| Formula | Symmetry | Theory | Compression modulus [GPa] |
|---|---|---|---|
| VN8 | P6/mmm | ML-r2SCAN meta-GGA | 24 |
| Al47Sc16Si | I4/mmm | ML-r2SCAN meta-GGA | 91 |